Values estimated by a neural network for real and hypothetical materials (not first-principles results):

When cubic TiPtGe(110) with a hexagonal SrAg5(11-21) overlayer is calculated with ML-r2SCAN+rVV10 (remark: this method failed a lab check), the work of separation per unit area is 2.2 J/m^2.

We ran ML-r²SCAN on antimony in silver at 400 K and found that its segregation free energy at grain boundaries (ΔF_seg) is -0.2 eV.

We ran ML-r²SCAN on the (001) surface of BaHf6N9 (Pmmm) and found that its work function is 2.5 eV.

When a film of Mg2La on BP(110) is calculated with ML-r²SCAN, the interfacial energy is -0.1 J/m^2.